Approximate values: calculated results with some random noise added.

We consider the V3Rh/N-terminated diamond(111) metal-semiconductor junction (remark: this method failed its lab check), for which the approximate r2SCAN with HSE06 band edges p-type SBH is 2.24 eV.
The approximate DFT-HSE06 prediction for the binding energy E_b (positive means attraction) for Si_Ge× + Si_Ge× -> (Si_Ge–Si_Ge)× of a silicon–silicon defect pair (Si_Ge–Si_Ge) in rutile GeO2 is about 0.08 eV.
Approximate DFT-r2SCAN binding energy E_b (positive means attraction) for F_O• + V_O•• -> (F_O–V_O)••• for a fluorine–vacancy defect pair (F_O–V_O) in rutile (TiO2) (remark: sensitive to the host's soft mode; F_O–v_O(+3) may not be converged): about 0.25 eV.
When the germanium–vacancy pair moving on the titanium sublattice in rutile TiO2 (No. 136, q = -4) is treated with approximate DFT-r2SCAN, the migration energy along [0 0 1] is about 1.6 eV.
Estimated n-type SBH for the baddeleyite-type ZrO2(111)–AgMg(110) interface (approximate r2SCAN+rVV10 with HSE06 band edges): about 0.78 eV.
Approximate r2SCAN+rVV10 with HSE06 band edges puts the n-type SBH for the Al(110)–1L GaSe interface (remark: this method failed a lab check: a barrier's change between two contacts, against spectra) at 0.75 eV.
What does approximate DFT-HSE06 give for the binding energy E_b (positive means attraction) for neutral pair from neutral constituents of a germanium–tin defect pair (Ge_Si–Sn_Si) in Si? about -0.24 eV.
With approximate HSE06 + SOC, the segregation energy E_seg from the bulk for S for Si in plane 1 (site 1, with 2 Ti and 3 Si as neighbours) at a contact of amorphous Ti0.33Si0.67 on Si, sample 1 is -1.77 eV.
With exchange and correlation described by approximate DFT-HSE06, the binding energy E_b (positive means attraction) for Sn_In• + V_In× -> (Sn_In–V_In)• for a tin–vacancy defect pair (Sn_In–V_In) in InP (remark: Sn_In–v_In(+1) can rearrange into a lower defect; Sn_In–v_In can rearrange into a lower defect; v_In(0) can rearrange into a lower defect; the host may rearrange around v_In(0); v_In can rearrange into a lower defect) is about -0.22 eV.
Next is the rhenium–vacancy pair moving on the copper sublattice in Cu (remark: The lowest form has the vacancy as far from the guest as the definition allows, so they may repel, and be kept together only by the definition), where approximate DFT-r2SCAN puts the monovacancy formation energy at about 1.5 eV.
This section concerns a nitrogen–hydrogen defect pair (N_O–H_i) in cubic Sc2O3, whose binding energy E_b (positive means attraction) for N_O′ + H_i• -> (N_O–H_i)× in approximate PBE0 is 1.49 eV.
The table lists the approximate DFT-HSE06 binding energy E_b (positive means attraction) for neutral pair from neutral constituents for a gallium–tin defect pair (Ga_Si–Sn_Ge) in zinc-blende Si0.5Ge0.5 (ordered alloy structure) (remark: Sn_Ge(0) can rearrange into a lower defect) as -0.2 eV.
Here the binding energy E_b (positive means attraction) for Sr_Hf× + Y_Zr′ -> (Sr_Hf–Y_Zr)′ for a strontium–yttrium defect pair (Sr_Hf–Y_Zr) in ordered Hf0.5Zr0.5O2 (No. 7, ordered alloy structure) is given by approximate DFT-HSE06 as about 0.24 eV.
Approximate DFT-HSE06 puts the binding energy E_b (positive means attraction) for neutral pair from neutral constituents for a lithium–silicon defect pair (Li_Al–Si_Al) in AlN at 5.5 eV.
Question: For the YZn/α-Ga2O3(0001) metal-semiconductor junction (remark: this method failed its lab check), what is the p-type SBH in approximate r2SCAN with HSE06 band edges? Answer: about 4.87 eV.
